Estimates for ideal, clean interfaces

Compound	Theory	Remark	Work of separation [J/m²]
P42/mnm IrO2(110) on Pm-3m FeRh(100)	ML-estimated r²SCAN+rVV10	-	4.52
TaN(10-11) (P-6m2) with a Pt3Te4(0001) (R-3m) overlayer	ML-estimated r²SCAN+rVV10	-	2.27
In6S7(001) (P21/m) with a Rh(100) (Fm-3m) overlayer	ML-estimated r²SCAN+rVV10	this method failed a lab check: work of separation	2.4
InPS4(100) (I-4) with a Ni2B(110) (I4/mcm) overlayer	ML-estimated r²SCAN+rVV10	this method failed a lab check: work of separation	1.98
YOF(0001) (R-3m) with a Tc(0001) (P63/mmc) overlayer	ML-estimated r²SCAN+rVV10	this method failed a lab check: work of separation	0.71
CdS(110) (F-43m) with a NaAlF4(010) (Cmcm) overlayer	ML-estimated r²SCAN+rVV10	-	0.26
MnO2(101) (P42/mnm) with a RbDyO2(10-11) (R-3m) overlayer	ML-estimated r²SCAN+rVV10	-	1.36
P4/mmm K2PtCl4(111) on R-3m RbHoSe2(10-11)	ML-estimated r²SCAN+rVV10	-	0.57
ZrRh3(100) (Pm-3m) with a LuRh2(100) (Fd-3m) overlayer	ML-estimated r²SCAN+rVV10	-	3.83
I4/mcm W5Si3(100) on P63/mmc Co(10-11)	ML-estimated r²SCAN+rVV10	-	3.14
P-4m2 InGaAs2(001) [zincblende (100)] on C2/c Li3TaO4(001)	ML-estimated r²SCAN+rVV10	-	0.98
LaAlO3(10-14) (R-3c) with a Pt3Si(10-1) (C2/m) overlayer	ML-estimated r²SCAN+rVV10	this method failed a lab check: work of separation	1.93
P21/c MoO2(010) on Pm-3m ScAl3(111)	ML-estimated r²SCAN+rVV10	-	2.72
K3OI(100) (Pm-3m) with a Bi2TeO5(100) (Aem2) overlayer	ML-estimated r²SCAN+rVV10	-	1.04
P213 ZrOS(100) on I-42d AgGaS2(101)	ML-estimated r²SCAN+rVV10	-	1.24
Zr2Ni(211) (I4/mcm) with a V3B4(112) (Immm) overlayer	ML-estimated r²SCAN+rVV10	-	4.43
I4/mmm NbGa3(001) on I4/mmm In(001)	ML-estimated r²SCAN+rVV10	-	1.76
P-3m1 SrMg2As2(10-11) on P4/nmm BaHCl(101)	ML-estimated r²SCAN+rVV10	-	0.72
Fm-3m KCl(100) on F-43m AlSb(110)	ML-estimated r²SCAN+rVV10	-	0.2
Ti2O(10-10) (P-3m1) with an YNi2(110) (Fd-3m) overlayer	ML-estimated r²SCAN+rVV10	-	4.15
P4/mmm FePt(100) on Im-3m Nb(110)	ML-estimated r²SCAN+rVV10	-	5.22
TiRu(111) (Pm-3m) with a CoSi2(111) (Fm-3m) overlayer	ML-estimated r²SCAN+rVV10	-	4.17
KHoS2(0001) (R-3m) with an Al2O3(0001) (R-3c) overlayer	ML-estimated r²SCAN+rVV10	-	0.79
Pm-3m YbHg(111) on R-3c Fe2O3(0001)	ML-estimated r²SCAN+rVV10	this method failed a lab check: work of separation	3.17